* KMnC3S3 [#14]: ML-r2SCAN meta-GGA E(VB) − E(VB−1) in the spin channel of the valence-band maximum 0.00 eV
* KRb3Cu2Pd4S8 [Fmmm]: ML-r²SCAN+rVV10 E(VB) − E(VB−1) in the spin channel of the valence-band maximum 0.02 eV
* Cu2HfYTeO9 [#2]: ML-r²SCAN+U E(VB) − E(VB−1) in the spin channel of the valence-band maximum 0.09 eV
* SrCoO2Cl [Cmcm]: ML-r²SCAN+U E(VB) − E(VB−1) in the spin channel of the valence-band maximum 0.01 eV
* AcCeK2S4 [#25]: ML-r²SCAN+rVV10 E(VB) − E(VB−1) in the spin channel of the valence-band maximum 2.02 eV
* GaMo4Se8 [F-43m]: ML-r2SCAN meta-GGA E(VB) − E(VB−1) in the spin channel of the valence-band maximum 0.03 eV
* C10H16MnO9Cl [#4]: ML-r²SCAN+rVV10 E(VB) − E(VB−1) in the spin channel of the valence-band maximum 0.01 eV
* UTm2Ag2S6 [#12]: ML-r2SCAN meta-GGA E(VB) − E(VB−1) in the spin channel of the valence-band maximum 0.05 eV
* IrNaRbCl6 [#149]: ML-r²SCAN+rVV10 E(VB) − E(VB−1) in the spin channel of the valence-band maximum 0.02 eV
* U(GaH4)4 [Cmcm]: ML-r²SCAN+rVV10 E(VB) − E(VB−1) in the spin channel of the valence-band maximum 0.00 eV
* MnZn4S5 [#8]: ML-r2SCAN meta-GGA E(VB) − E(VB−1) in the spin channel of the valence-band maximum 0.02 eV
* Mn2FeBaF8 [#2]: ML-r²SCAN+U E(VB) − E(VB−1) in the spin channel of the valence-band maximum 0.72 eV